# Machine-learning estimates for known or invented materials (not calculations)

ML-r2SCAN+rVV10 with HSE06 band edges run on Cmcm NiB(010) on Fddd RuGa2(010) (remark: this method failed a lab check) finished: n-type Schottky barrier height = 0.77 eV
ML-r2SCAN+rVV10 with HSE06 band edges run on Pt(111) contact on GdInO3(11-20) (remark: this method failed a lab check; 4f levels left out) finished: n-type Schottky barrier height = 1.08 eV
ML-r2SCAN+rVV10 with HSE06 band edges run on HfGe2(001) contact on SiO2(100) [I-42d] (remark: this method failed a lab check) finished: n-type Schottky barrier height = 3.13 eV
ML-r2SCAN+rVV10 with HSE06 band edges run on Zr5Te6(10-11) contact on cubic SrZrO3(110) (remark: this method failed a lab check) finished: n-type Schottky barrier height = 0.65 eV
ML-r2SCAN+rVV10 with HSE06 band edges run on Ta2AlC(0001) contact on Ca4Al6O13(100) (remark: this method failed a lab check) finished: n-type Schottky barrier height = 1.42 eV
ML-r2SCAN+rVV10 with HSE06 band edges run on Fm-3m Al(110) on F-43m AlAs(100) (remark: this method failed a lab check) finished: n-type Schottky barrier height = 1.06 eV
ML-r2SCAN+rVV10 with HSE06 band edges run on Cmcm Pd3S(001) on P42/nmc HfO2(101) (remark: this method failed a lab check) finished: n-type Schottky barrier height = 2.80 eV
ML-r2SCAN+rVV10 with HSE06 band edges run on Sn(100) contact on ZnTe(111)B, fit 4 (remark: this method failed a lab check) finished: n-type Schottky barrier height = 1.42 eV
ML-r2SCAN+rVV10 with HSE06 band edges run on Ag(110) contact on BeO(11-20), fit 3 (remark: this method failed a lab check) finished: n-type Schottky barrier height = 4.63 eV
ML-r2SCAN+rVV10 with HSE06 band edges run on TaSb2(001) contact on CaMg2Bi2(0001) (remark: this method failed a lab check) finished: n-type Schottky barrier height = 0.57 eV
ML-r2SCAN+rVV10 with HSE06 band edges run on Pm-3m LaMg(100) on P42/nmc HfO2(100), fit 3 (remark: this method failed a lab check) finished: n-type Schottky barrier height = 1.41 eV
ML-r2SCAN+rVV10 with HSE06 band edges run on Sm(0001) contact on BaSnO3(110), fit 3 (remark: this method failed a lab check; 4f levels left out) finished: n-type Schottky barrier height = -0.86 eV
ML-r2SCAN+rVV10 with HSE06 band edges run on Ag3Sn(100) contact on SrHCl(001) (remark: this method failed a lab check) finished: n-type Schottky barrier height = 2.27 eV
ML-r2SCAN+rVV10 with HSE06 band edges run on TiRu(111) contact on SnTe(100) (remark: this method failed a lab check) finished: n-type Schottky barrier height = 0.36 eV
ML-r2SCAN+rVV10 with HSE06 band edges run on NbP(103) contact on Sr4As2O(001) (remark: this method failed a lab check) finished: n-type Schottky barrier height = 0.85 eV
ML-r2SCAN+rVV10 with HSE06 band edges run on Nb5Se4(110) contact on La2Hf2O7(110) (remark: this method failed a lab check) finished: n-type Schottky barrier height = 1.97 eV
ML-r2SCAN+rVV10 with HSE06 band edges run on P-3m1 TiTe2(0001) on P63/mmc YCuO2(10-10) (remark: this method failed a lab check) finished: n-type Schottky barrier height = 2.81 eV
ML-r2SCAN+rVV10 with HSE06 band edges run on Ag(110) contact on KI(100) (remark: this method failed a lab check) finished: n-type Schottky barrier height = 1.79 eV
ML-r2SCAN+rVV10 with HSE06 band edges run on LaPd3(110) contact on SrGa4O7(100) (remark: this method failed a lab check) finished: n-type Schottky barrier height = 0.80 eV
ML-r2SCAN+rVV10 with HSE06 band edges run on TiSi2(021) [Cmcm] contact on SrCO3(100) (remark: this method failed a lab check) finished: n-type Schottky barrier height = 2.63 eV
ML-r2SCAN+rVV10 with HSE06 band edges run on P-3m1 Co2AlSi2(11-20) on Ia-3 In2O3(110) (remark: this method failed a lab check) finished: n-type Schottky barrier height = -0.35 eV
ML-r2SCAN+rVV10 with HSE06 band edges run on Sr(10-11) contact on Ge2Sb2Te5(0001) (remark: this method failed a lab check) finished: n-type Schottky barrier height = -0.06 eV
ML-r2SCAN+rVV10 with HSE06 band edges run on CoSn2(100) contact on AgCl(100) (remark: this method failed a lab check) finished: n-type Schottky barrier height = 1.12 eV
ML-r2SCAN+rVV10 with HSE06 band edges run on Cmcm YSi(010) on I-42d CuBS2(103) (remark: this method failed a lab check) finished: n-type Schottky barrier height = 1.23 eV
ML-r2SCAN+rVV10 with HSE06 band edges run on Zr2InN(10-10) contact on CdSiAs2(110) (remark: this method failed a lab check) finished: n-type Schottky barrier height = 0.66 eV
ML-r2SCAN+rVV10 with HSE06 band edges run on ZrSiSe(001) contact on KI(100) (remark: this method failed a lab check) finished: n-type Schottky barrier height = 3.46 eV
ML-r2SCAN+rVV10 with HSE06 band edges run on TmMg(111) contact on Ca2SnO4(010) (remark: this method failed a lab check; 4f levels left out) finished: n-type Schottky barrier height = 0.31 eV
ML-r2SCAN+rVV10 with HSE06 band edges run on SrSn(001) contact on BeS(110) (remark: this method failed a lab check) finished: n-type Schottky barrier height = 1.12 eV
ML-r2SCAN+rVV10 with HSE06 band edges run on Fm-3m HoTe(100) on Cmc21 K2Se3(010) (remark: this method failed a lab check; 4f levels left out) finished: n-type Schottky barrier height = 0.19 eV
ML-r2SCAN+rVV10 with HSE06 band edges run on Tc(10-11) contact on As2Te3(100) (remark: this method failed a lab check) finished: n-type Schottky barrier height = 0.23 eV
ML-r2SCAN+rVV10 with HSE06 band edges run on TiRu(110) contact on 4H SiC(10-10) (remark: this method failed a lab check) finished: n-type Schottky barrier height = 1.68 eV
ML-r2SCAN+rVV10 with HSE06 band edges run on AlB2-type YSi2(10-10) contact on cubic ZrO2(110) (remark: this method failed a lab check) finished: n-type Schottky barrier height = 0.90 eV